## NiY2F8 (Fmm2)
ML-DFT (r2SCAN) results
static dielectric constant: 7